In place of calculations or measurements, all entries below give a machine-learned model's estimate of what the named method would yield. Some random noise has been added.

If you need the complex binding energy (positive if bound) for neutral defects for interstitial H next to interstitial S in MgO (Fm-3m), estimated HSE06 gives 4.9 eV.
Evaluating the full dissociation energy (cost of separating the cluster into a vacancy and individual dopants, all neutral) for a dopant-vacancy complex of composition Sn3CV in diamond-cubic Ge (Fd-3m) with estimated HSE06 gives 2.02 eV.
As for the Ru-Au pair (Ru_Si–Au_i) in zinc-blende GeSi (compositionally ordered alloy), the pair binding energy (neutral pair from neutral constituents, positive means attraction) with estimated HSE06 comes out at about 2.1 eV.
The value we adopt for the estimated r2SCAN relaxed film-substrate work of separation of anti-anatase-type Mo₂N (001) coated with CuPd (110), with 5.5 atoms/nm² of P at the boundary (remark: not checked against measurements) is 2.10 J m-2.
The estimated HSE06 result for the binding energy (neutral defects, isolated defects minus complex) of Y on W's site next to interstitial Sc in 2H-WS2 (P63/mmc) is about 1.93 eV.
In estimated r2SCAN+rVV10, the relaxed work of separation (cost per unit area of detaching the film, with the impurity on the more favourable face) associated with the Fe (110)/Sn-terminated 211 MAX-type Zr₂SnC (0001) stack with H at a dose of 8.0e14 cm^-2 between the layers (remark: this method has passed no lab check, and failed one on pairs that react) is 2.4 J m-2.
This section concerns the Vac_Si–Mo_Si center in 3C-SiC (F-43m), whose pairing energy for neutral defects (positive if bound) in estimated HSE06 is 1.7 eV.
The binding energy Eb for neutral defects (positive if bound) for a defect pair of substitutional Nb and substitutional Zr in Ge, according to estimated HSE06, is 2.1 eV.
Density functional theory with estimated HSE06 puts the binding energy (positive if they attract) (between neutral defects) for a vacancy of O next to Ag on Sn's site in rutile SnO2 (P42/mnm) at 3.5 eV.
